Crystal	Method	Remark	Unrelaxed work of separation [J/m²]
a-SiO2 with an IrCu metal gate	ML-r2SCAN	a learned potential made the glass	0.6